# A fitted model's guesses for materials that may not exist

Sr2Sc2C6N11 (space group P4mm) / ML-DFT-r2SCAN / shear modulus 25.3 GPa
tetragonal Ga4SnAs2Te (space group I-42m) / ML-r2SCAN+rVV10 / shear modulus 35.9 GPa
Sc2TiIn3 (space group Cmmm) / ML-DFT-r2SCAN / shear modulus 50 GPa
cubic V3Tc3HRu2 (space group Fm-3m) / ML-DFT-r2SCAN / shear modulus 133 GPa
K2HfTe2Cl (space group P-3m1) / ML-r2SCAN+rVV10 / shear modulus 20.0 GPa
orthorhombic Ag2B2S5 (space group Pbca) / ML-DFT-r2SCAN / shear modulus 12.9 GPa
monoclinic Mn9Co8NiAl18 (space group C2/m) / ML-DFT-r2SCAN / shear modulus 91 GPa
Zr3Ag5 (space group Cmmm) / ML-DFT-r2SCAN / shear modulus 35.2 GPa
Mo3Pd13 (space group Amm2) / ML-DFT-PBEsol / shear modulus 82 GPa
orthorhombic TlRhO3 (space group Pnma) / ML-DFT-r2SCAN / shear modulus 70 GPa
Bi4Al3RhO12 (space group R3) / ML-r2SCAN+U / shear modulus 78 GPa
orthorhombic W6Si2B (space group Amm2) / ML-DFT-PBEsol / shear modulus 149 GPa
Sr2PbV2O8 (space group R-3) / ML-DFT-r2SCAN / shear modulus 32.3 GPa
trigonal Na2RhF6 (space group P-31m) / ML-DFT-r2SCAN / shear modulus 18.6 GPa
rhombohedral K6Ba3LaSc7Si6 (space group R-3m) / ML-DFT-r2SCAN / shear modulus 9.8 GPa
monoclinic W3Ge2S (space group C2/m) / ML-r2SCAN+rVV10 / shear modulus 78 GPa